Calculated results with some random noise added

With approximate HSE06, we obtain for a Fe_i interstitial beside substitutional Ge on the Si sublattice in diamond cubic Si (Fd-3m) a depth of the +1/0 level below the CBM of 0.39 eV.
With approximate HSE06, we obtain for the nearest-neighbour pair of K at an interstitial site and Ga at a site normally held by Si in α-quartz SiO2 a distance of the +1/0 level below the conduction band of 7.34 eV.